These calculated values have been blurred a little, so none is exact.

The approximate HSE06 value of the segregation energy E_seg from the GaAs interior for In0.25Ga0.75As on GaAs(001) with Cu incorporated interstitially at the interface (1.56×10¹⁴ atoms/cm²) is about -0.2 eV.
Approximate r2SCAN | Li as an interstitial at the interface of Si0.5Ge0.5 on Ge(001) (1.55×10¹⁴ per cm²) (remark: the alloy is an ordered stand-in) | E_seg (from bulk Ge) | about -0.04 eV
In the case of Cd in place of Al or Ga at the interface of Al0.25Ga0.75As on GaAs(001) (1.56×10¹⁴ per cm²), the segregation energy E_seg from the Al0.25Ga0.75As interior from approximate HSE06 is about -0.03 eV.
The segregation energy E_seg from the In0.5Ga0.5As interior for the Al-on-Ga or Al-on-In substitutional defect at the interface of In0.5Ga0.5As on (001) InP (0.72×10¹⁴ atoms/cm²), according to approximate r2SCAN, is -0.18 eV.
The approximate r2SCAN number for the segregation energy E_seg from the Si0.75Ge0.25 interior of Tl incorporated on Ge or Si sites at the boundary between the Si0.75Ge0.25 layer and the underlying Si(001) (1.69×10¹⁴ atoms/cm²) (remark: the alloy is an ordered stand-in) is about 0.05 eV.
The segregation energy E_seg from the In0.5Ga0.5As interior for the Sc-on-Ga or Sc-on-In substitutional defect at the interface of In0.5Ga0.5As on (001) InP (1.43×10¹⁴ atoms/cm²), according to approximate HSE06, is -0.23 eV.
According to approximate r2SCAN, the E_seg (from bulk Ge) for S in place of Ge or Si at the interface of Si0.5Ge0.5 on Ge(001) (1.55×10¹⁴ per cm²) (remark: the alloy is an ordered stand-in) equals -0.3 eV.
Entry for interfacial As-site C in the AlAs/GaAs(001) heterostructure (1.56×10¹⁴ atoms/cm²): approximate HSE06 segregation energy E_seg from the AlAs interior = -0.13 eV.
Based on approximate r2SCAN, the segregation energy E_seg from the In0.5Al0.5As interior for the Te-on-As or Te-on-P substitutional defect at the interface of In0.5Al0.5As on (001) InP (0.72×10¹⁴ atoms/cm²) is estimated at about -0.1 eV.
The segregation energy E_seg from the In0.5Ga0.5As interior obtained with approximate HSE06 for Sn in place of Al, Ga or In at the interface of In0.5Al0.5As on In0.5Ga0.5As(001) (1.44×10¹⁴ per cm²) is 0.01 eV.
For N in place of Ge or Si at the interface of Si0.5Ge0.5 on Si(111) (1.95×10¹⁴ per cm²) (remark: another sort of site lies lower; the alloy is an ordered stand-in), the segregation energy E_seg from the Si0.5Ge0.5 interior expected from approximate HSE06 is -0.3 eV.
In the case of Cu as an interstitial at the interface of Ge on Si0.25Ge0.75(001) (0.79×10¹⁴ per cm²) (remark: another sort of site lies lower; the alloy is an ordered stand-in), the segregation energy E_seg from the Si0.25Ge0.75 interior from approximate r2SCAN is 0.1 eV.
With approximate HSE06, the segregation energy E_seg from the Al0.25Ga0.75As interior for the In-on-Al or In-on-Ga substitutional defect at the interface of Al0.25Ga0.75As on (001) GaAs (1.56×10¹⁴ atoms/cm²) is -0.03 eV.
